Values estimated by a neural network for real and hypothetical materials.

Hf4TiMn6Si2Ge2 [R-3m] | ML-r²SCAN | interband ε2 (1.25 eV): 30.3
Sc$_{6}$FeAl$_{5}$ [Amm2, orthorhombic] | ML-r²SCAN | interband ε2 (0.5 eV): 48
Sr$_{2}$PtZnSi$_{4}$ [Amm2, orthorhombic] | ML-r²SCAN | width of hyperbolic range: 0.000 eV
Rb$_{2}$MgPaSe$_{4}$ [P2/m, monoclinic] | ML-r²SCAN+rVV10 and r²SCAN | hole polaron mass: 10.6 m_e
PdAu$_{4}$Al$_{7}$ [P$\bar{3}$m1, trigonal] | ML-r²SCAN | sunlight absorbed by an opaque piece: 30.5 %
Sr2RhIr3P4 [P-4m2] | ML-r²SCAN | predicted band gap with spin-orbit coupling: 0.00 eV
Ca₂LaGaS₅ [P1̄, #2] | ML-r²SCAN+rVV10 shifted to the HSE06 gap | Abbe number: 16.3
BaTb$_{2}$Ir$_{6}$ [P$\bar{3}$m1, trigonal] | ML-r²SCAN | plasmonic quality −ε1/ε2 at 633 nm: 0.13
Si$_{2}$Sn$_{4}$Pb$_{3}$O$_{15}$ [P2$_{1}$2$_{1}$2, orthorhombic], (102)-oriented surface, from the bulk band edges | ML-HSE06 | electron affinity: 3.35 eV
Y$_{6}$Nb$_{4}$Al$_{15}$In$_{15}$ [C2/m, monoclinic] | ML-r²SCAN | absorption of a small sphere in water (400 to 700 nm): 10.6 μm²/μm³
amorphous Fe44Ge47Zr9 | ML-r²SCAN (remark: a learned potential made the glass) | mean coordination: 10.5
Y$_{4}$NiMn$_{3}$O$_{12}$ [P$\bar{1}$, triclinic] | ML-r²SCAN shifted to the HSE06 gap | onset of direct absorption at 1 per μm: 1.80 eV